Na3Li6Si6RhO18 in P4/mmm, #123
functional: ML-r2SCAN+rVV10
mean electron effective mass: 3.8 m_e

NiCaO2 in I41/amd, #141
functional: ML-r2SCAN+U
mean electron effective mass: 2.60 m_e

CoSr3Ba3P2N7 in Pmm2, #25
functional: ML-r2SCAN meta-GGA
mean electron effective mass: 1.35 m_e

AlInTeO6 in Cmmm, #65
functional: ML-r2SCAN meta-GGA
mean electron effective mass: 0.30 m_e